ML estimates for materials that may not exist

Task: estimate the ML model of a learned potential result for amorphous Ga-Sb (11 at.% Sb, balance Ga).
Answer: density 4.9 g/cm³

Q: What does ML-DFT (r2SCAN) give for trigonal Mg$_6$TeIr$_4$Ru$_{10}$ in P3m1, #156?
A: The plasma frequency is 4.0 eV.

Q: What does ML-hybrid DFT (HSE06) give for an As vacancy in monoclinic CaMgAsS$_4$F in C2/c, #15 (remark: further charges may be stable)?
A: The transition level above valence band (+1/0) is 1.9 eV.

Q: What does ML-r2SCAN+D4 give for K2TeMoH2O8 in P21/m?
A: The shear modulus is 18 GPa.